Estimated by a model fitted to DFT

ML-r2SCAN gives the +2 state of Sn_Si + V_Si complex in 3C-SiC a diffusion barrier of 7.23 eV.